formula  symmetry  system  functional  remark  result
Ca3TiSi2NiPb3O16  C2, monoclinic  substitutional Nb impurity at the Ti site  ML-r2SCAN with HSE06 band edges  further charges may be stable  transition level above valence band (0/-1) 2.61 eV
AlN(000-1)/TaSn2 interface  -  -  ML-r2SCAN with HSE06 band edges  this method failed a lab check  electron barrier 2.92 eV
Ta6MnSn3Pt9  P2/m  -  ML-r2SCAN+rVV10  -  estimated band gap 0.00 eV
Nb2MgO6  P21/c, monoclinic  -  ML-r²SCAN  -  electronic permittivity by r2SCAN 4.86
In2Zn3Te6  C2, monoclinic  temperature: 300  ML-r²SCAN  -  mean lattice thermal conductivity with one isotope of each element at 300 K by the Boltzmann equation in r2SCAN 3.9 W/(m K)
GaAs0.5P0.5/Al0.625Ga0.375As0.5Sb0.5 heterojunction on AlP0.75Sb0.25(001)  -  -  ML-HSE06 with spin–orbit coupling  this method failed a lab check  electron barrier from the first layer into the second -0.08 eV
(10-11)-oriented epsilon-TaN surface  P-62m, hexagonal  -  ML-BEEF-vdW, on RPBE's structures  -  adsorption energy of C by BEEF-vdW 1.93 eV
glassy SbSe (atomic ratio Sb:Se = 10:90)  -  -  ML-HSE  a learned potential made the glass  estimated gap without tail states 1.87 eV
glassy As–Te–S (39 at.% As, 13 at.% Te and 48 at.% S)  -  -  ML-r²SCAN  a learned potential made the glass  static dielectric constant 11.7
amorphous Si42Te42Sb16  -  -  ML-r2SCAN with HSE06's shift  a learned potential made the glass; this method failed a lab check  estimated Tauc gap 0.88 eV
Cu2Ni4HgGeO9  C2  -  ML-GW (G₀W₀@r2SCAN)  -  estimated band gap 1.43 eV
YRh2 on O-terminated diamond(001)  -  -  ML-r²SCAN  -  interface energy -3.78 J/m²
amorphous B42Al30S28 oxynitride with 11% N  -  -  ML-r2SCAN+rVV10  a learned potential made the glass  density 2.49 g/cm³
Pd13CoV6Ba10  Pm-3, cubic  -  ML-r²SCAN  -  bulk modulus 48.3 GPa
CdZnTe2(110)/TiSi2 interface  -  -  ML-r²SCAN  -  interface energy 1.17 J/m²
AlAs0.4375P0.0625Sb0.5/Zn0.125Cd0.25Mg0.625Te heterojunction on CdTe(001)  -  -  ML-HSE06 with spin–orbit coupling  this method failed a lab check  hole barrier from the first layer into the second 0.85 eV
SrLiP  P63/mmc  Sr on Li's site  ML-r2SCAN with HSE06 band edges  further charges may be stable  transition level above valence band (+1/0) 1.78 eV
AlRh2Ti3  Fd-3m, cubic  -  ML-r²SCAN  -  shear modulus 56 GPa
(101)-oriented NiTaAs surface  Pnma, orthorhombic  -  ML-GGA-PBEsol  -  work function 4.52 eV
K2MnTe3O2F12  Imm2  -  ML-PBEsol+U  -  electronic permittivity 2.43
YSe3  C2, monoclinic  -  ML-r²SCAN  -  bulk modulus 25.8 GPa
rhombohedral RbDyO2(0001)/tetragonal AlInP2(001) [zincblende (100)] stack  -  -  ML-r2SCAN+rVV10  this method failed a lab check  work of separation 0.34 J/m²
cubic SrCl2(111)/rhombohedral FeBO3(0001) heterostructure  -  -  ML-r2SCAN+rVV10 with HSE06 band edges  -  valence offset (film less substrate) 0.89 eV
Zr2MnNa2S6  C2/m, monoclinic  Zr-on-Mn antisite  ML-HSE  further charges may be stable  transition level above valence band (+1/0) 1.98 eV